Machine-learning estimates, not calculations

- film of monoclinic BiVO4(010) on tetragonal Cu2ZnGeS4(001): ML-r²SCAN+rVV10 work of separation 0.8 J/m^2
- Fm-3m Rh2P(100) on P4/mmm MnPt(101): ML-r²SCAN+rVV10 work of separation 4.1 J/m^2
- I4/mcm Ta2B(101) on C2/m CoGe(001): ML-r²SCAN+rVV10 work of separation 4.9 J/m^2
- film of rhombohedral MoB2(10-14) on tetragonal BaTiO3(100): ML-r²SCAN+rVV10 (remark: this method failed a lab check: work of separation) work of separation 1.6 J/m^2
- film of orthorhombic WTe2(001) on face-centered cubic Pd(110): ML-r²SCAN+rVV10 work of separation 1.6 J/m^2
- film of hexagonal Zr3Al3C5(0001) on trigonal CuScS2(11-20): ML-r²SCAN+rVV10 (remark: this method failed a lab check: work of separation) work of separation 1.8 J/m^2
- film of t-HfO2(100) on monoclinic LaNbO4(010): ML-r²SCAN+rVV10 work of separation 1.5 J/m^2
- film of D03-ordered Fe3Al(100) on hexagonal TaB2(10-12): ML-r²SCAN+rVV10 work of separation 5 J/m^2
- film of tetragonal MoB(001) on C49 HfGe2(021): ML-r²SCAN+rVV10 work of separation 2.5 J/m^2
- film of orthorhombic Nb2C(100) on cubic FeRh(100): ML-r²SCAN+rVV10 work of separation 4.2 J/m^2
- Pm-3m LaPb3(110) on Fm-3m Rb2Se(111): ML-r²SCAN+rVV10 (remark: this method failed a lab check: work of separation) work of separation 0.5 J/m^2
- film of tetragonal Cu2CdSnS4(001) on cubic BaSnO3(100): ML-r²SCAN+rVV10 work of separation 0.8 J/m^2
- film of orthorhombic SrGa2Te4(010) on rhombohedral InSe(0001): ML-r²SCAN+rVV10 work of separation 0.2 J/m^2
- film of cubic ZrN(100) on cubic LuPd(110): ML-r²SCAN+rVV10 work of separation 2.4 J/m^2
- P42/mnm MoO2(100) on P-3m1 PtS2(0001): ML-r²SCAN+rVV10 (remark: this method failed a lab check: work of separation) work of separation 0.2 J/m^2
- film of monoclinic MoTe2(001) on rhombohedral RbYS2(0001): ML-r²SCAN+rVV10 (remark: this method failed a lab check: work of separation) work of separation 0.3 J/m^2
- Pt(001) on Al-ended Ti2AlN(0001) (211 MAX structure): ML-r²SCAN+rVV10 (remark: this method has passed no lab check, and failed one on pairs that react) work of separation 5.4 J/m^2
- film of cubic LiZn(111) on cubic BaF2(111): ML-r²SCAN+rVV10 (remark: this method failed a lab check: work of separation) work of separation 1 J/m^2
- film of trigonal ZrTe2(0001) on TiO2(110) (P42/mnm): ML-r²SCAN+rVV10 (remark: this method failed a lab check: work of separation) work of separation 0.2 J/m^2
- film of orthorhombic Pd2B(101) on trigonal GeO2(10-10): ML-r²SCAN+rVV10 (remark: this method failed a lab check: work of separation) work of separation 2.9 J/m^2
- I4/mmm In(101) on Pnma LaFeO3(110): ML-r²SCAN+rVV10 (remark: this method failed a lab check: work of separation) work of separation 1 J/m^2
- film of cubic Laves phase NdMg2(111) on hexagonal Nb2GaC(0001): ML-r²SCAN+rVV10 work of separation 3 J/m^2
- film of rutile-type RuO2(110) on tetragonal Cr5B3(112): ML-r²SCAN+rVV10 work of separation 4.3 J/m^2
- film of rhombohedral InF3(10-11) on trigonal MgBr2(0001): ML-r²SCAN+rVV10 work of separation 0.2 J/m^2